Estimated by a model fitted to DFT

ML-predicted r²SCAN+rVV10 run on Th(100) on a cubic C(100) substrate (remark: this method failed a lab check: work of separation) finished: work of interfacial separation = 4.6 J/m²
ML-predicted r²SCAN+rVV10 run on BaSiF6(11-20) on a CaO(100) substrate finished: work of interfacial separation = 0.5 J/m²
ML-predicted r²SCAN+rVV10 run on LaSn3(100) on a TaMoN(001) substrate finished: work of interfacial separation = 1.4 J/m²
ML-predicted r²SCAN+rVV10 run on DyH2(111) on a ScB2(10-11) substrate finished: work of interfacial separation = 2 J/m²